{"formula": "Mn2P4O13", "sg": "C2221", "case": "(010) surface, from the bulk band edges", "xc": "ML-r2SCAN+U", "ionization energy [eV]": 9.07}
{"formula": "Mg2LiIO6 (02-21)", "sg": "R3", "case": "from the bulk band edges", "xc": "ML-HSE06", "ionization energy [eV]": 8.38}
{"formula": "Ti2AgAsS5", "sg": "P-43m", "case": "(100) surface, from the bulk band edges", "xc": "ML-HSE06", "ionization energy [eV]": 5.61}
{"formula": "Dy2S3O10 (110)", "sg": "C2/c", "case": "from the bulk band edges", "xc": "ML-r2SCAN", "remark": "4f levels left out", "ionization energy [eV]": 7.48}
{"formula": "TiZnCu2Se4 (101)", "sg": "P-42m", "case": "from the bulk band edges", "xc": "ML-r2SCAN+rVV10", "ionization energy [eV]": 5.39}
{"formula": "Zn8Ca16O23 (1-10)", "sg": "P-1", "case": "from the bulk band edges", "xc": "ML-HSE06", "ionization energy [eV]": 4.06}
{"formula": "TeSO (100)", "sg": "P21/m", "case": "from the bulk band edges", "xc": "ML-HSE06", "ionization energy [eV]": 6.34}
{"formula": "Be4IrEr (110)", "sg": "F-43m", "case": "from the bulk band edges", "xc": "ML-r2SCAN", "remark": "4f levels left out", "ionization energy [eV]": 3.99}
{"formula": "C16H12N2 (010)", "sg": "P21/c", "case": "from the bulk band edges", "xc": "ML-HSE06", "ionization energy [eV]": 5.76}
{"formula": "Pr2TiO5", "sg": "Pnma", "case": "(210) surface, from the bulk band edges", "xc": "ML-r2SCAN", "remark": "4f levels left out", "ionization energy [eV]": 6.20}
{"formula": "Mn3O2S", "sg": "C2/m", "case": "(100) surface, from the bulk band edges", "xc": "ML-r2SCAN", "ionization energy [eV]": 4.47}
{"formula": "Au4In4SeO7 (0001)", "sg": "R-3m", "case": "from the bulk band edges", "xc": "ML-r2SCAN", "ionization energy [eV]": 5.73}
{"formula": "Na6CdCl8", "sg": "Fm-3m", "case": "(331) surface, from the bulk band edges", "xc": "ML-r2SCAN+rVV10", "ionization energy [eV]": 7.11}
{"formula": "GaNaFr2F6 (110)", "sg": "I4/mmm", "case": "from the bulk band edges", "xc": "ML-r2SCAN+U", "ionization energy [eV]": 7.80}
{"formula": "Mg2CaS3 (110)", "sg": "Cmmm", "case": "from the bulk band edges", "xc": "ML-r2SCAN", "ionization energy [eV]": 5.34}
{"formula": "Sn4PtO10 (-112)", "sg": "P-1", "case": "from the bulk band edges", "xc": "ML-r2SCAN", "ionization energy [eV]": 7.51}
{"formula": "AgBeGaO3", "sg": "R3m", "case": "(11-20) surface, from the bulk band edges", "xc": "ML-HSE06", "ionization energy [eV]": 6.14}
{"formula": "TiNaKO3 (010)", "sg": "C2/c", "case": "from the bulk band edges", "xc": "ML-HSE06", "ionization energy [eV]": 4.79}
{"formula": "Gd2Mo4O15", "sg": "P21/c", "case": "(011) surface, from the bulk band edges", "xc": "ML-HSE06", "ionization energy [eV]": 9.09}
{"formula": "Cs2S (110)", "sg": "Fm-3m", "case": "from the bulk band edges", "xc": "ML-HSE06", "ionization energy [eV]": 3.61}
{"formula": "SeTaO4F", "sg": "P4/nmm", "case": "(100) surface, from the bulk band edges", "xc": "ML-r2SCAN+U", "ionization energy [eV]": 8.57}
{"formula": "HfZnCa2S5 (100)", "sg": "Cmc21", "case": "from the bulk band edges", "xc": "ML-r2SCAN", "ionization energy [eV]": 5.55}
{"formula": "Ba3P2S8 (0001)", "sg": "R-3m", "case": "from the bulk band edges", "xc": "ML-HSE06", "ionization energy [eV]": 4.60}
{"formula": "Fe4CoZnO8 (11-20)", "sg": "R3m", "case": "from the bulk band edges", "xc": "ML-r2SCAN", "ionization energy [eV]": 5.67}
{"formula": "MnKSbTeP2O10 (101)", "sg": "P-1", "case": "from the bulk band edges", "xc": "ML-HSE06", "ionization energy [eV]": 6.44}
{"formula": "TaInO3 (20-1)", "sg": "C2/m", "case": "from the bulk band edges", "xc": "ML-HSE06", "ionization energy [eV]": 5.52}
{"formula": "AlYSr2O5 (001)", "sg": "P21/c", "case": "from the bulk band edges", "xc": "ML-HSE06", "ionization energy [eV]": 6.18}
{"formula": "YAlO3", "sg": "R-3", "case": "(0001) surface, from the bulk band edges", "xc": "ML-r2SCAN", "ionization energy [eV]": 4.38}
{"formula": "ZnMg3Te4 (110)", "sg": "P-43m", "case": "from the bulk band edges", "xc": "ML-r2SCAN+rVV10", "ionization energy [eV]": 5.98}
{"formula": "RuNa2O3 (111)", "sg": "C2/c", "case": "from the bulk band edges", "xc": "ML-r2SCAN", "ionization energy [eV]": 3.31}
{"formula": "Cd6Mg4As15P5 (11-20)", "sg": "P31m", "case": "from the bulk band edges", "xc": "ML-r2SCAN", "ionization energy [eV]": 4.91}
{"formula": "PbSn(AsO4)2", "sg": "C2/m", "case": "(20-1) surface, from the bulk band edges", "xc": "ML-HSE06", "ionization energy [eV]": 8.72}